Properties predicted by machine learning for materials that may not exist

At the ML-HSE06 with spin–orbit coupling level, the junction between ZnSe and Zn₀.₅Cd₀.₅S₀.₂₅Se₀.₇₅ on a (001) GaAs substrate (remark: this method failed a lab check) shows a hole barrier from ZnSe into Zn₀.₅Cd₀.₅S₀.₂₅Se₀.₇₅ of 0.03 eV. At the ML-GW (G0W0 from r²SCAN) level, ordered CaSn₀.₅Ge₀.₅Se₂ (space group P2/m) shows a predicted band gap of 1.78 eV. According to ML-HSE06, LiSmIn₈SiGe₂ (space group Cm) (remark: 4f levels left out) has a predicted band gap of 0.00 eV. At the ML-r²SCAN level, VCu3P2 (space group P21) shows a formation energy of -0.31 eV per atom. According to ML-r²SCAN+rVV10, Hf₄Rh₅(109) (space group I4/mmm) has a surface energy of 2.27 J m⁻². According to ML-r²SCAN with HSE06 band edges, the Si(110)/NbO interface, with N segregation (remark: this method failed a lab check) has an n-SBH of 0.43 eV. At the ML-r²SCAN+rVV10 with HSE06 band edges level, Sb(0001) on Y2O3(110) (bixbyite structure) shows an n-SBH of 3.21 eV. According to ML-HSE06 with spin–orbit coupling, the junction between InAsP (P fraction 0.5625) and In₀.₄₃₇₅Al₀.₃₇₅Ga₀.₁₈₇₅As on a (110) InP substrate (remark: this method failed a lab check) has an electron barrier from InAs₀.₄₃₇₅P₀.₅₆₂₅ into In₀.₄₃₇₅Al₀.₃₇₅Ga₀.₁₈₇₅As of 0.21 eV.